Approximate values from a learned model for possibly hypothetical materials (not first-principles results)

* scandium(III) selenide in Fddd, orthorhombic, point defect Co_Sc: ML-DD-RSH-CAM (remark: further charges may be stable) (0/−1) acceptor level above the valence band 0.29 eV
* Ba2ZnAs2 in Ibam, orthorhombic, point defect K_Ba: ML-HSE (remark: further charges may be stable) (0/−1) acceptor level above the valence band 0.02 eV
* lithium orthogermanate in Cmcm, orthorhombic, point defect Gd_Li: ML-r2SCAN with HSE06 band edges (remark: further charges may be stable; 4f levels left out) (0/−1) acceptor level above the valence band 5.59 eV
* indium titanate in Pnma, orthorhombic, point defect Al_Ti: ML-r2SCAN with HSE06 band edges (remark: further charges may be stable) (0/−1) acceptor level above the valence band 1.24 eV
* Y2Se3 in Fddd, Al on Y's site: ML-r2SCAN+rVV10 with HSE06 band edges (remark: further charges may be stable) (0/−1) acceptor level above the valence band 2.28 eV
* Ge4Te3S in P-1, triclinic, point defect B_S: ML-r2SCAN+rVV10 with HSE06 band edges (remark: further charges may be stable) (0/−1) acceptor level above the valence band 0.01 eV
* CuIrSiS4 in Imma, Si on Cu's site: ML-DD-RSH-CAM (remark: further charges may be stable) (0/−1) acceptor level above the valence band 2.01 eV
* ε-gallium selenide, point defect Sb_Se: ML-r2SCAN+rVV10 with HSE06 band edges (remark: further charges may be stable) (0/−1) acceptor level above the valence band 0.16 eV
* nickel diselenite in Pbcn, orthorhombic, point defect O_i: ML-r2SCAN with HSE06 band edges (remark: further charges may be stable) (0/−1) acceptor level above the valence band 1.93 eV
* RbAgZnSe2 in Cmme, orthorhombic, point defect V_Rb: ML-HSE (remark: further charges may be stable) (0/−1) acceptor level above the valence band 0.03 eV
* GeAsSe in P21, monoclinic, point defect V_Ge: ML-HSE (remark: further charges may be stable) (0/−1) acceptor level above the valence band 0.97 eV
* Cd4SeS3 in R3m, rhombohedral, point defect N_Se: ML-HSE (remark: further charges may be stable) (0/−1) acceptor level above the valence band 0.40 eV
* magnesium thiogallate in Fd-3m, cubic, point defect Fe_Mg: ML-HSE (remark: further charges may be stable) (0/−1) acceptor level above the valence band 2.69 eV
* LaMg2PN4 in I-42m, interstitial N: ML-HSE (remark: further charges may be stable) (0/−1) acceptor level above the valence band 1.93 eV
* Ba2Al2O5 in Ima2, orthorhombic, point defect K_Ba: ML-r2SCAN with HSE06 band edges (remark: further charges may be stable) (0/−1) acceptor level above the valence band 0.80 eV
* Ga5P3Se3 in Pmm2, orthorhombic, point defect C_P: ML-HSE (remark: further charges may be stable) (0/−1) acceptor level above the valence band 0.10 eV
* CsHoCdTe3 in Cmcm, orthorhombic, point defect Mn_Ho: ML-DD-RSH-CAM (remark: further charges may be stable; 4f levels left out) (0/−1) acceptor level above the valence band 0.30 eV
* AgNO3 in R3c, F on O's site: ML-HSE (remark: further charges may be stable) (0/−1) acceptor level above the valence band 1.38 eV
* NaErS2 in R-3m, rhombohedral, point defect N_S: ML-r2SCAN with HSE06 band edges (remark: further charges may be stable; 4f levels left out) (0/−1) acceptor level above the valence band 0.73 eV
* Mg2SnGeP4 in I-4, tetragonal, point defect Al_Ge: ML-HSE (remark: further charges may be stable) (0/−1) acceptor level above the valence band 0.13 eV
* Ba5Se4S in Immm, orthorhombic, point defect Mg_Ba: ML-r2SCAN+rVV10 with HSE06 band edges (remark: further charges may be stable) (0/−1) acceptor level above the valence band 3.06 eV
* Y3O4Br in Cmcm, orthorhombic, point defect S_Br: ML-r2SCAN+rVV10 with HSE06 band edges (remark: further charges may be stable) (0/−1) acceptor level above the valence band 1.88 eV
* Sr6ZrO8 in Fm-3m, cubic, point defect Sm_Zr: ML-r2SCAN with HSE06 band edges (remark: further charges may be stable; 4f levels left out) (0/−1) acceptor level above the valence band 1.30 eV
* boron nitride in P63/mmc, hexagonal, point defect Si_N: ML-r2SCAN+rVV10 with HSE06 band edges (remark: further charges may be stable) (0/−1) acceptor level above the valence band 2.92 eV
* Cu4GeP10 in R3m, P vacancy: ML-r2SCAN with HSE06 band edges (remark: further charges may be stable) (0/−1) acceptor level above the valence band 0.87 eV
* magnesium orthogermanate in Pnma, orthorhombic, point defect Sb_Ge: ML-DD-RSH-CAM (remark: further charges may be stable) (0/−1) acceptor level above the valence band 6.14 eV
* thulium(III) sulfide in P-62m, hexagonal, point defect Tm_S: ML-r2SCAN with HSE06 band edges (remark: further charges may be stable; 4f levels left out) (0/−1) acceptor level above the valence band 2.17 eV
* BaAl2O(BO3)2 in R32, Sn on Ba's site: ML-DD-RSH-CAM (remark: further charges may be stable) (0/−1) acceptor level above the valence band 7.33 eV
* K2Ga2As3 in P21/c, monoclinic, point defect V_K: ML-DD-RSH-CAM (remark: further charges may be stable) (0/−1) acceptor level above the valence band 0.09 eV
* MgCdS2 in I41/amd, Mg on Cd's site: ML-DD-RSH-CAM (remark: further charges may be stable) (0/−1) acceptor level above the valence band 2.53 eV
* Ag2SiSe3 in Cc, monoclinic, point defect Si_i: ML-HSE (remark: further charges may be stable) (0/−1) acceptor level above the valence band 1.32 eV
* RhSbO4 in C2/c, monoclinic, point defect Mn_Rh: ML-r2SCAN with HSE06 band edges (remark: further charges may be stable) (0/−1) acceptor level above the valence band 1.97 eV